A fitted model's guesses for known or invented materials (not first-principles results)

orthorhombic IrB2C14 (space group Cmmm) by ML-r²SCAN, quasi-harmonic to first order -> r2SCAN-calculated average linear thermal expansivity at room temperature 3 ×10⁻⁶ K⁻¹